Surrogate-model predictions

ML-predicted r2SCAN+rVV10 gives tetragonal Tb2O2Te(101) on a cubic Si(100) substrate an ideal work of separation of 1.4 J/m2.
ML-predicted r2SCAN+rVV10 gives tetragonal BiOCl(001) on a rhombohedral CaGa2As2(10-14) substrate an ideal work of separation of 0.46 J/m2.
ML-predicted r2SCAN+rVV10 predicts that Mg(0001) deposited on anti-CdI2-type Nb2C(01−12) (remark: this method has passed no lab check, and failed one on pairs that react) has an ideal work of separation of 2.3 J/m2.
ML-predicted r2SCAN+rVV10 gives cubic La2Hf2O7(110) on a cubic PrN(100) substrate an ideal work of separation of 0.85 J/m2.